Estimated by a model fitted to DFT

{"formula": "Sb2S3 (100) (Pnma) covered by HfSi2 (010) (Cmcm)", "xc": "surrogate r2SCAN+rVV10", "remark": "this method failed a lab check: work of separation", "work per unit area to separate the interface into two free surfaces [J m-2]": 1.91}
{"formula": "Al4C3 (0001) (R-3m) covered by MgAl2O4 (111) (Fd-3m)", "xc": "surrogate r2SCAN+rVV10", "work per unit area to separate the interface into two free surfaces [J m-2]": 1.88}
{"formula": "P63/mmc Be(0001) on P63/m Si3N4(10-10)", "xc": "surrogate r2SCAN+rVV10", "remark": "this method failed a lab check: work of separation", "work per unit area to separate the interface into two free surfaces [J m-2]": 2.24}
{"formula": "TaSb2 (20-1) (C2/m) covered by MoO2 (100) (P42/mnm)", "xc": "surrogate r2SCAN+rVV10", "work per unit area to separate the interface into two free surfaces [J m-2]": 0.74}
{"formula": "Hf (10-11) (P63/mmc) covered by SiTe2 (01-11) (P-3m1)", "xc": "surrogate r2SCAN+rVV10", "work per unit area to separate the interface into two free surfaces [J m-2]": 2.86}
{"formula": "BaBiO3 (010) (C2/m) covered by Cs (110) (Im-3m)", "xc": "surrogate r2SCAN+rVV10", "remark": "this method failed a lab check: work of separation", "work per unit area to separate the interface into two free surfaces [J m-2]": 1.1}
{"formula": "AgAlSe2 (110) (I-42d) covered by Zr5Ge3 (10-10) (P63/mcm)", "xc": "surrogate r2SCAN+rVV10", "remark": "this method failed a lab check: work of separation", "work per unit area to separate the interface into two free surfaces [J m-2]": 2.24}
{"formula": "Zn (0001) deposited on B-terminated CuAl2-type Ta2B (001)", "xc": "surrogate r2SCAN+rVV10", "remark": "this method has passed no lab check, and failed one on pairs that react", "reversible work per unit area to separate the interface into two free surfaces [J m-2]": 2.32}
{"formula": "Ca3SnO (110) (Pm-3m) covered by PrCd (100) (Pm-3m)", "xc": "surrogate r2SCAN+rVV10", "remark": "this method failed a lab check: work of separation", "work per unit area to separate the interface into two free surfaces [J m-2]": 1.32}
{"formula": "GaAs (110) (F-43m) covered by Nb3Ge (100) (Pm-3n)", "xc": "surrogate r2SCAN+rVV10", "remark": "this method failed a lab check: work of separation", "work per unit area to separate the interface into two free surfaces [J m-2]": 2.45}
{"formula": "P63/mmc Ti2GaN(10-10) on P63/mmc Ti2AlN(10-10)", "xc": "surrogate r2SCAN+rVV10", "work per unit area to separate the interface into two free surfaces [J m-2]": 4.21}
{"formula": "Sr2SnS4 (010) (Ama2) covered by TaTe2 (20-1) (C2/m)", "xc": "surrogate r2SCAN+rVV10", "remark": "this method failed a lab check: work of separation", "work per unit area to separate the interface into two free surfaces [J m-2]": 0.37}
{"formula": "SrMnO3 (110) (Pm-3m) covered by W2C (010) (Pbcn)", "xc": "surrogate r2SCAN+rVV10", "remark": "this method failed a lab check: work of separation", "work per unit area to separate the interface into two free surfaces [J m-2]": 3.12}
{"formula": "MgMoN2 (0001) (P63/mmc) covered by TaGe2 (0001) (P6222)", "xc": "surrogate r2SCAN+rVV10", "remark": "this method failed a lab check: work of separation", "work per unit area to separate the interface into two free surfaces [J m-2]": 2.04}
{"formula": "Ag2ZnSnS4 (001) (I-42m) covered by InTe (100) (Fm-3m)", "xc": "surrogate r2SCAN+rVV10", "remark": "this method failed a lab check: work of separation", "work per unit area to separate the interface into two free surfaces [J m-2]": 0.56}
{"formula": "FeRh (100) (Pm-3m) covered by CrB (010) (Cmcm)", "xc": "surrogate r2SCAN+rVV10", "work per unit area to separate the interface into two free surfaces [J m-2]": 6.83}
{"formula": "Pt3Te4 (0001) (R-3m) covered by Pb (100) (Fm-3m)", "xc": "surrogate r2SCAN+rVV10", "work per unit area to separate the interface into two free surfaces [J m-2]": 0.68}
{"formula": "TlSe (100) (I4/mcm) covered by Li2Te (111) (Fm-3m)", "xc": "surrogate r2SCAN+rVV10", "work per unit area to separate the interface into two free surfaces [J m-2]": 0.3}
{"formula": "NaAlF4 (010) (Cmcm) covered by TiO2 (101) (I41/amd)", "xc": "surrogate r2SCAN+rVV10", "work per unit area to separate the interface into two free surfaces [J m-2]": 0.45}
{"formula": "PtO2 (100) (Pnnm) covered by InSe (0001) (R3m)", "xc": "surrogate r2SCAN+rVV10", "work per unit area to separate the interface into two free surfaces [J m-2]": 0.38}
{"formula": "Bi (0001) deposited on FeB-type HfSi (111)", "xc": "surrogate r2SCAN+rVV10", "remark": "this method has passed no lab check, and failed one on pairs that react", "reversible work per unit area to separate the interface into two free surfaces [J m-2]": 0.91}
{"formula": "CuInSe2 (101) (I-42d) covered by YPd3 (100) (Pm-3m)", "xc": "surrogate r2SCAN+rVV10", "remark": "this method failed a lab check: work of separation", "work per unit area to separate the interface into two free surfaces [J m-2]": 1.96}
{"formula": "Ga2O3 (01-12) (R-3c) covered by ZrMo2 (110) (Fd-3m)", "xc": "surrogate r2SCAN+rVV10", "remark": "this method failed a lab check: work of separation", "work per unit area to separate the interface into two free surfaces [J m-2]": 3.01}
{"formula": "I4/mcm Nb5Ge3(110) on Fm-3m SnTe(110)", "xc": "surrogate r2SCAN+rVV10", "remark": "this method failed a lab check: work of separation", "work per unit area to separate the interface into two free surfaces [J m-2]": 2.23}
{"formula": "TlBr (110) (Pm-3m) covered by TaIr3 (100) (Pm-3m)", "xc": "surrogate r2SCAN+rVV10", "remark": "this method failed a lab check: work of separation", "work per unit area to separate the interface into two free surfaces [J m-2]": 1.27}
{"formula": "I4/mcm Co2B(101) on P-3m1 NiTe2(0001)", "xc": "surrogate r2SCAN+rVV10", "work per unit area to separate the interface into two free surfaces [J m-2]": 1.89}
{"formula": "NiAl(110) on CaMoO4(112) (scheelite structure)", "xc": "surrogate r2SCAN+rVV10", "remark": "this method failed a lab check: a work of adhesion's change between two substrates", "reversible work per unit area to separate the interface into two free surfaces [J m-2]": 0.65}
{"formula": "Ba (110) deposited on Co-terminated FeSi-type CoSi (111)", "xc": "surrogate r2SCAN+rVV10", "remark": "this method has passed no lab check, and failed one on pairs that react", "reversible work per unit area to separate the interface into two free surfaces [J m-2]": 2.2}
{"formula": "P63/mmc Ru(0001) on Pm-3m Ni3Si(111)", "xc": "surrogate r2SCAN+rVV10", "work per unit area to separate the interface into two free surfaces [J m-2]": 4.66}
{"formula": "Pm-3m VIr3(100) on Pnma HfSi(110)", "xc": "surrogate r2SCAN+rVV10", "work per unit area to separate the interface into two free surfaces [J m-2]": 4.83}
{"formula": "Li2Se (111) (Fm-3m) covered by Pd (111) (Fm-3m)", "xc": "surrogate r2SCAN+rVV10", "remark": "this method failed a lab check: work of separation", "work per unit area to separate the interface into two free surfaces [J m-2]": 1.13}
{"formula": "Pd3Sn (100) (Pm-3m) covered by YPt3 (110) (Pm-3m)", "xc": "surrogate r2SCAN+rVV10", "work per unit area to separate the interface into two free surfaces [J m-2]": 3.67}